These calculated values have been blurred a little, so none is exact.

The value we adopt for the approximate HSE06 binding energy Eb (neutral defects, isolated defects minus complex) of a complex of Y substituting for Al and C substituting for Al in α-aluminium oxide (R-3c) is 0.29 eV.
According to approximate r²SCAN, the partitioning energy (bulk Al₀.₂₅Ga₀.₇₅As minus bulk GaAs) for substitutional Si on the Al or Ga site at the Al₀.₂₅Ga₀.₇₅As/GaAs(001) heterointerface (1.56×10¹⁴ per cm²) equals 0.04 eV.
Estimated valence band offset of the first layer with respect to the second layer for the junction between InGaP (In fraction 0.9375) and InGaAs (In fraction 0.5625), (001) orientation, at the in-plane lattice constant of In₀.₉₃₇₅Ga₀.₀₆₂₅P (approximate HSE06 with spin–orbit coupling): -0.5 eV.
[approximate HSE06] The partitioning energy (bulk Al₀.₅Ga₀.₅As minus bulk GaAs) for substitutional Cd on the Al or Ga site at the Al₀.₅Ga₀.₅As/GaAs(001) heterointerface (1.56×10¹⁴ per cm²) is 0.03 eV.
What does approximate r2SCAN+rVV10 with HSE06 band edges give for the conduction band offset of the top layer with respect to the bottom layer of a vertical Cu₂WS₄/phosphorene heterostructure of monolayers? 0.1 eV.
Modelling a vertical LaOCl/HfSeS heterostructure of monolayers with approximate r2SCAN+rVV10 with HSE06 band edges, one finds that the conduction band offset of the top layer with respect to the bottom layer is 2.61 eV.
At the approximate r²SCAN level, the lowest energy found at a separation of 4.61 Å relative to the nearest-neighbor pair (charge state -1) for a complex of a missing Zn atom and Al substituting for Zn in InGaZnO₄ (indium gallium zinc oxide) (P2/m, an ordered alloy) is about 0.24 eV.
For reference, the approximate r²SCAN shift in band alignment of germanium with respect to Si₀.₂₅Ge₀.₇₅ for Sn_Ge or Sn_Si at the Ge/Si₀.₂₅Ge₀.₇₅(001) heterointerface (1.59×10¹⁴ per cm²) (remark: the alloy is an ordered stand-in) is 0.00 eV.
Approximate r²SCAN predicts the three-dimensional diffusion barrier (upper limit) for B migration by the vacancy mechanism in YOF (R-3m, rhombohedral, on Y's site, paired with a vacancy of Y, charge -3) (remark: The lowest form's or the saddle's largest moves, in the smaller cell and then in HSE06, add up to over 0.8 Å, so HSE06's value is less sure) to be about 4.36 eV.
System: Fe in place of Al or Ga at the interface of AlAs on GaAs(001) (1.56×10¹⁴ per cm²); functional: approximate HSE06; E_seg (relative to bulk GaAs): 0.04 eV.
In the case of Ga on Zn's site next to a vacancy of Zn in InGaZnO4 (P2/m, an ordered alloy) (remark: the host may rearrange around Ga_Zn–v_Zn(+2); a lower state of Ga_Zn–v_Zn(+2) may be missing), the metastable (+/2+) thermodynamic transition level above the valence band edge from approximate r²SCAN is about 0.0 eV.
Entry for W Σ9(114) GB + V_W (loose site): approximate r2SCAN (VASP, on a learned potential's structure, cutoff ev: 450, mesh ang: 32, semicore: True) grain boundary segregation energy per defect = -3.2 eV.
